Surrogate-model predictions

According to ML-estimated DFT (r2SCAN), interstitial Hf (Hf_{i}) diffusion in cubic ZnS [No. 216] (zinc-blende, charge state +4) has a migration barrier of 1.86 eV.
According to ML-predicted hybrid DFT (HSE06), interstitial Ru (Ru_{i}) diffusion in AlAs (charge state +2) has a migration barrier of 1.54 eV.
According to ML-predicted DFT (r2SCAN), interstitial Sc (Sc_{i}) diffusion in hexagonal Si3N4 [No. 176] (β-phase, charge state +1) has a migration barrier of 0.45 eV.
According to estimated hybrid DFT (HSE06), interstitial Sc (Sc_{i}) diffusion in hexagonal MoS2 [No. 194] (bulk 2H, charge state +3) has a migration barrier of 1.26 eV.
According to ML-DFT (r2SCAN), the Se–vacancy pair moving on the O sublattice in cubic Al5Y3O12 [No. 230] (garnet, charge state 0) has a migration barrier of 3.76 eV.
At the surrogate hybrid DFT (HSE06) level, Te migration by the vacancy mechanism in ZnO [P63mc] (wurtzite, on O's site, paired with a vacancy of O, charge 0) shows a migration barrier of 3.1 eV.
At the ML-estimated hybrid DFT (HSE06) level, interstitial N (N_{i}) diffusion in monoclinic Ga2O3 [No. 12] (β-phase, charge state -3) shows a migration barrier of 1.52 eV.
At the ML-DFT (r2SCAN) level, Be migration by the interstitial mechanism in WS2 [P63/mmc] (bulk 2H, charge 0) shows a migration barrier of 0.93 eV.
According to ML-estimated DFT (r2SCAN), Ni migration by the interstitial mechanism in TiO2 [P42/mnm] (rutile, charge +4) has a migration barrier of 1.78 eV.
At the ML-DFT (r2SCAN) level, the As–vacancy pair moving on the Ru sublattice in Ru shows a migration barrier of 1.97 eV.
According to ML-estimated DFT (r2SCAN), interstitial Cr (Cr_{i}) diffusion in trigonal SiO2 [No. 154] (α-quartz, charge state +3) has a migration barrier of 0.54 eV.
At the ML-estimated hybrid DFT (HSE06) level, interstitial Be (Be_{i}) diffusion in hexagonal WSe2 [No. 194] (bulk 2H, charge state 0) shows a migration barrier of 1.1 eV.
At the ML-predicted DFT (r2SCAN) level, Hf migration by the interstitial mechanism in C [Fd-3m] (diamond-cubic, charge +2) shows a migration barrier of 2.75 eV.
According to estimated DFT (r2SCAN), interstitial Ti (Ti_{i}) diffusion in tetragonal HfSiO4 [No. 141] (zircon-type, charge state 0) has a migration barrier of 0.63 eV.
According to ML-estimated hybrid DFT (HSE06), Sb migration by the interstitial mechanism in Al2O3 [C2/m] (θ-phase, charge 0) has a migration barrier of 0.29 eV.
At the surrogate DFT (r2SCAN) level, the La–vacancy pair moving on the Ir sublattice in Ir shows a migration barrier of 2.76 eV.
At the surrogate DFT (r2SCAN) level, interstitial Fe (Fe_{i}) diffusion in rhombohedral YOF [No. 166] (rhombohedral, charge state 0) shows a migration barrier of 1.63 eV.
According to ML-estimated hybrid DFT (HSE06), the Cd–vacancy pair moving on the Si sublattice in Si (charge state +2) has a migration barrier of 1.69 eV.
At the ML-estimated DFT (r2SCAN) level, the Sb–vacancy pair moving on the Zr sublattice in monoclinic ZrO2 [No. 14] (monoclinic, charge state -3) shows a migration barrier of 2.87 eV.
According to ML-hybrid DFT (HSE06), Co migration by the interstitial mechanism in LiTaO3 [R3c] (rhombohedral, charge 0) has a migration barrier of 0.81 eV.
At the ML-estimated hybrid DFT (HSE06) level, Re migration by the vacancy mechanism in GaN [P63mc] (wurtzite, on Ga's site, paired with a vacancy of Ga, charge +1) shows a migration barrier of 3.05 eV.
At the surrogate DFT (r2SCAN) level, Te migration by the vacancy mechanism in TaN [P-6m2] (WC-type, on N's site, paired with a vacancy of N) shows a migration barrier of 4.78 eV.
According to ML-predicted DFT (r2SCAN), the Ru–vacancy pair moving on the Si sublattice in hexagonal SiC [No. 186] (4H, charge state -2) has a migration barrier of 3.64 eV.
At the ML-DFT (r2SCAN) level, the Mn–vacancy pair moving on the W sublattice in W shows a migration barrier of 1.94 eV.
According to ML-predicted DFT (r2SCAN), the Ru–vacancy pair moving on the Ge sublattice in Ge (charge state -1) has a migration barrier of 1.15 eV.
According to surrogate DFT (r2SCAN), the C–vacancy pair moving on the Te sublattice in CdTe (charge state 0) has a migration barrier of 1.75 eV.
According to ML-estimated hybrid DFT (HSE06), Co migration by the interstitial mechanism in GaP [F-43m] (zinc-blende, charge 0) has a migration barrier of 0.4 eV.
At the ML-DFT (r2SCAN) level, the Cl–vacancy pair moving on the N sublattice in orthorhombic Si2N2O [No. 36] (orthorhombic, charge state +3) shows a migration barrier of 4.4 eV.
According to ML-predicted DFT (r2SCAN), Ga migration by the interstitial mechanism in In2O3 [Ia-3] (bixbyite, charge +1) has a migration barrier of 1.01 eV.
At the estimated DFT (r2SCAN) level, interstitial Lu (Lu_{i}) diffusion in cubic BAs [No. 216] (zinc-blende, charge state +3) shows a migration barrier of 2.49 eV.
At the ML-predicted hybrid DFT (HSE06) level, C migration by the interstitial mechanism in Cu2O [Pn-3m] (cuprite, charge -2) shows a migration barrier of 1.36 eV.
According to ML-hybrid DFT (HSE06), interstitial Ar (Ar_{i}) diffusion in tetragonal GeO2 [No. 136] (rutile, charge state +2) has a migration barrier of 1 eV.